Estimated by a model fitted to DFT

{"compound": "tetragonal MnIr (112)/cubic CdSe (110)", "method": "ML-estimated r²SCAN+rVV10", "remark": "this method failed a lab check: work of separation", "work of interfacial separation [J/m2]": 1.69}
{"compound": "P42/mnm TaO2(101) on Fm-3m PtSn2(110)", "method": "ML-estimated r²SCAN+rVV10", "work of interfacial separation [J/m2]": 1.18}